ML-r2SCAN gives AcCdAsO (P4/nmm, No. 129) an effective mass (holes) of 0.44 m₀.
ML-r2SCAN gives RhNbO₄ (I4₁md, No. 109) an effective mass (holes) of 1.97 m₀.